Surrogate-model predictions for real and hypothetical materials:

| crystal | method | remark | result |
|---|---|---|---|
| LaScO3/La0.5Y0.5ScO3 on AgTaO3(001) | an ML model of a dielectric-dependent hybrid+SOC | this method failed a lab check | conduction band offset (La₀.₅Y₀.₅ScO₃ relative to LaScO₃) 0.11 eV |
| KNbO₃/NaTaO₃ heterojunction, coherently strained to (001)-oriented Ba₀.₅Sr₀.₅Zr₀.₂₅Ge₀.₇₅O₃ | an ML model of a dielectric-dependent hybrid+SOC | this method failed a lab check | conduction band offset (NaTaO₃ relative to KNbO₃) 1.08 eV |
| KTaₓNb₁₋ₓO₃ (x = 0.75)/SrₓCa₁₋ₓHfO₃ (x = 0.5) heterojunction, coherently strained to (001)-oriented SrTiO₃ | an ML model of a dielectric-dependent hybrid+SOC | this method failed a lab check | conduction band offset (Sr₀.₅Ca₀.₅HfO₃ relative to KTa₀.₇₅Nb₀.₂₅O₃) 2.82 eV |
| PbTiO3/SrZr0.5Sn0.5O3 on AgNbO3(001) | an ML model of a dielectric-dependent hybrid+SOC | this method failed a lab check | conduction band offset (SrZr₀.₅Sn₀.₅O₃ relative to PbTiO₃) 2.78 eV |
| PbZrO₃/LaₓBi₁₋ₓInO₃ (x = 0.5) heterojunction, coherently strained to (001)-oriented BaSnO₃ | an ML model of a dielectric-dependent hybrid+SOC | this method failed a lab check | conduction band offset (La₀.₅Bi₀.₅InO₃ relative to PbZrO₃) 0.47 eV |
| β-Al0.75Ga1.25O3/β-Al1.25In0.5Ga0.25O3 on β-Al0.75In0.25GaO3(−201) | an ML model of a dielectric-dependent hybrid+SOC | this method failed a lab check | conduction band offset (β-Al₁.₂₅In₀.₅Ga₀.₂₅O₃ relative to β-Al₀.₇₅Ga₁.₂₅O₃) 0.08 eV |
| NaNbO3/YInO3 on KTaO3(001) | an ML model of a dielectric-dependent hybrid+SOC | this method failed a lab check | conduction band offset (YInO₃ relative to NaNbO₃) 1.76 eV |
| KₓAg₁₋ₓSbO₃ (x = 0.5)/BaₓCa₁₋ₓSnO₃ (x = 0.5) heterojunction, coherently strained to (001)-oriented SrTiO₃ | an ML model of a dielectric-dependent hybrid+SOC | this method failed a lab check | conduction band offset (Ba₀.₅Ca₀.₅SnO₃ relative to K₀.₅Ag₀.₅SbO₃) 2.29 eV |
| LaYO₃/BaₓSr₁₋ₓZrO₃ (x = 0.5) heterojunction, coherently strained to (001)-oriented BaSnO₃ | an ML model of a dielectric-dependent hybrid+SOC | this method failed a lab check | conduction band offset (Ba₀.₅Sr₀.₅ZrO₃ relative to LaYO₃) -1.70 eV |
| β-AlIn0.5Ga0.5O3/β-Al0.75Ga1.25O3 on β-Al0.5Ga1.5O3(010) | an ML model of a dielectric-dependent hybrid+SOC | this method failed a lab check | conduction band offset (β-Al₀.₇₅Ga₁.₂₅O₃ relative to β-AlIn₀.₅Ga₀.₅O₃) 0.83 eV |
| CaZrₓGe₁₋ₓO₃ (x = 0.5)/SrₓPb₁₋ₓTiO₃ (x = 0.5) heterojunction, coherently strained to (001)-oriented SrTiO₃ | an ML model of a dielectric-dependent hybrid+SOC | this method failed a lab check | conduction band offset (Sr₀.₅Pb₀.₅TiO₃ relative to CaZr₀.₅Ge₀.₅O₃) -2.48 eV |
| β-In0.5Ga1.5O3/β-Al1.25In0.5Ga0.25O3 on β-Al0.25Ga1.75O3(−201) | an ML model of a dielectric-dependent hybrid+SOC | this method failed a lab check | conduction band offset (β-Al₁.₂₅In₀.₅Ga₀.₂₅O₃ relative to β-In₀.₅Ga₁.₅O₃) 0.79 eV |
| CaSnO₃/KTaₓNb₁₋ₓO₃ (x = 0.75) heterojunction, coherently strained to (001)-oriented NdScO₃ | an ML model of a dielectric-dependent hybrid+SOC | this method failed a lab check | conduction band offset (KTa₀.₇₅Nb₀.₂₅O₃ relative to CaSnO₃) -0.62 eV |
| SrZrO₃/AgTaO₃ heterojunction, coherently strained to (001)-oriented Ba₀.₅Ca₀.₅TiO₃ | an ML model of a dielectric-dependent hybrid+SOC | this method failed a lab check | conduction band offset (AgTaO₃ relative to SrZrO₃) -1.62 eV |
| Ba0.5Pb0.5TiO3/LaAl0.75In0.25O3 on PrScO3(001) | an ML model of a dielectric-dependent hybrid+SOC | this method failed a lab check | conduction band offset (LaAl₀.₇₅In₀.₂₅O₃ relative to Ba₀.₅Pb₀.₅TiO₃) 2.68 eV |
| LaInO₃/SrTiO₃ heterojunction, coherently strained to (001)-oriented SrTiO₃ | an ML model of a dielectric-dependent hybrid+SOC | this method failed a lab check | conduction band offset (SrTiO₃ relative to LaInO₃) -1.55 eV |
| PbGeO₃/CaSnₓTi₁₋ₓO₃ (x = 0.25) heterojunction, coherently strained to (001)-oriented K₀.₅Ag₀.₅TaO₃ | an ML model of a dielectric-dependent hybrid+SOC | this method failed a lab check | conduction band offset (CaSn₀.₂₅Ti₀.₇₅O₃ relative to PbGeO₃) 2.28 eV |
| LaAlₓSc₁₋ₓO₃ (x = 0.5)/NaSbO₃ heterojunction, coherently strained to (001)-oriented NdScO₃ | an ML model of a dielectric-dependent hybrid+SOC | this method failed a lab check | conduction band offset (NaSbO₃ relative to LaAl₀.₅Sc₀.₅O₃) -3.87 eV |
| SrSn0.5Ti0.5O3/NaTaO3 on SrTiO3(001) | an ML model of a dielectric-dependent hybrid+SOC | this method failed a lab check | conduction band offset (NaTaO₃ relative to SrSn₀.₅Ti₀.₅O₃) -0.91 eV |
| SrZrₓHf₁₋ₓO₃ (x = 0.25)/BaₓSr₁₋ₓHfO₃ (x = 0.5) heterojunction, coherently strained to (001)-oriented SrHf₀.₂₅Ti₀.₇₅O₃ | an ML model of a dielectric-dependent hybrid+SOC | this method failed a lab check | conduction band offset (Ba₀.₅Sr₀.₅HfO₃ relative to SrZr₀.₂₅Hf₀.₇₅O₃) -0.23 eV |
| β-Al0.5Ga1.5O3/β-AlIn0.5Ga0.5O3 on β-Al1.25In0.25Ga0.5O3(−201) | an ML model of a dielectric-dependent hybrid+SOC | this method failed a lab check | conduction band offset (β-AlIn₀.₅Ga₀.₅O₃ relative to β-Al₀.₅Ga₁.₅O₃) -0.09 eV |
| Ba0.5Ca0.5Zr0.75Hf0.25O3/SrZr0.25Hf0.75O3 on Sr0.5Pb0.5Hf0.75Ti0.25O3(001) | an ML model of a dielectric-dependent hybrid+SOC | this method failed a lab check | conduction band offset (SrZr₀.₂₅Hf₀.₇₅O₃ relative to Ba₀.₅Ca₀.₅Zr₀.₇₅Hf₀.₂₅O₃) 0.56 eV |
| β-AlₓIn₁₋ₓGaO₃ (x = 0.75)/β-(AlₓGa₁₋ₓ)₂O₃ (x = 0.75) heterojunction, coherently strained to (010)-oriented β-Al₀.₂₅Ga₁.₇₅O₃ | an ML model of a dielectric-dependent hybrid+SOC | this method failed a lab check | conduction band offset (β-Al₁.₅Ga₀.₅O₃ relative to β-Al₀.₇₅In₀.₂₅GaO₃) 0.99 eV |
| SrGeO₃/Ba₀.₅Sr₀.₅Hf₀.₂₅Ti₀.₇₅O₃ heterojunction, coherently strained to (001)-oriented KNbO₃ | an ML model of a dielectric-dependent hybrid+SOC | this method failed a lab check | conduction band offset (Ba₀.₅Sr₀.₅Hf₀.₂₅Ti₀.₇₅O₃ relative to SrGeO₃) 1.33 eV |
| SrHfₓTi₁₋ₓO₃ (x = 0.5)/BaₓSr₁₋ₓTiO₃ (x = 0.5) heterojunction, coherently strained to (001)-oriented Ba₀.₅Pb₀.₅TiO₃ | an ML model of a dielectric-dependent hybrid+SOC | this method failed a lab check | conduction band offset (Ba₀.₅Sr₀.₅TiO₃ relative to SrHf₀.₅Ti₀.₅O₃) -0.95 eV |
| PbZr0.5Sn0.5O3/Sr0.5Ca0.5Zr0.5Hf0.5O3 on SrSn0.75Ti0.25O3(001) | an ML model of a dielectric-dependent hybrid+SOC | this method failed a lab check | conduction band offset (Sr₀.₅Ca₀.₅Zr₀.₅Hf₀.₅O₃ relative to PbZr₀.₅Sn₀.₅O₃) 1.79 eV |
| CaₓPb₁₋ₓZrO₃ (x = 0.5)/YₓBi₁₋ₓScO₃ (x = 0.5) heterojunction, coherently strained to (001)-oriented BiScO₃ | an ML model of a dielectric-dependent hybrid+SOC | this method failed a lab check | conduction band offset (Y₀.₅Bi₀.₅ScO₃ relative to Ca₀.₅Pb₀.₅ZrO₃) -0.38 eV |
| K0.5Na0.5NbO3/LaGa0.5Y0.5O3 on La0.5Y0.5ScO3(001) | an ML model of a dielectric-dependent hybrid+SOC | this method failed a lab check | conduction band offset (LaGa₀.₅Y₀.₅O₃ relative to K₀.₅Na₀.₅NbO₃) 3.64 eV |
| SrGeO3/YScO3 on KNbO3(001) | an ML model of a dielectric-dependent hybrid+SOC | this method failed a lab check | conduction band offset (YScO₃ relative to SrGeO₃) 3.95 eV |
| SrHfO₃/NaSbO₃ heterojunction, coherently strained to (001)-oriented BaTiO₃ | an ML model of a dielectric-dependent hybrid+SOC | this method failed a lab check | conduction band offset (NaSbO₃ relative to SrHfO₃) -3.75 eV |
| BaHf0.75Ge0.25O3/SrZr0.75Ti0.25O3 on Sr0.5Pb0.5ZrO3(001) | an ML model of a dielectric-dependent hybrid+SOC | this method failed a lab check | conduction band offset (SrZr₀.₇₅Ti₀.₂₅O₃ relative to BaHf₀.₇₅Ge₀.₂₅O₃) -1.15 eV |
| β-Al₀.₅In₀.₂₅Ga₁.₂₅O₃/β-(AlₓGa₁₋ₓ)₂O₃ (x = 0.625) heterojunction, coherently strained to (2̄01)-oriented β-Al₀.₂₅In₀.₂₅Ga₁.₅O₃ | an ML model of a dielectric-dependent hybrid+SOC | this method failed a lab check | conduction band offset (β-Al₁.₂₅Ga₀.₇₅O₃ relative to β-Al₀.₅In₀.₂₅Ga₁.₂₅O₃) 0.68 eV |